Estimated by a model fitted to DFT

formula & functional & remark & result \\
\hline
cubic Laves phase PrPt2(110) grown on perovskite YCrO3(100) & surrogate r²SCAN+rVV10 & this method failed a lab check: work of separation & separation work 2.52 J/m2 \\
Co(0001) on MgSiN2(100) (β-NaFeO2 structure) & surrogate r²SCAN+rVV10 & this method failed its lab check & ideal work of separation (W_sep) 2.37 J/m2 \\